Estimates for ideal, clean interfaces

Formula & Method & Remark & Work of separation [J m⁻²] \\
\hline
NbSi$_2$(0001)/TaIr$_3$(111) interface & surrogate r2SCAN+rVV10 & - & 5.2 \\
MgBr$_2$(0001)/RbSmS$_2$(10-14) interface & surrogate r2SCAN+rVV10 & - & 0.21 \\
Ni$_2$Ge(001)/SnO(001) interface & surrogate r2SCAN+rVV10 & this method failed a lab check: work of separation & 1.74 \\
cubic La(100)/LaNi$_2$(100) interface & surrogate r2SCAN+rVV10 & - & 2.56 \\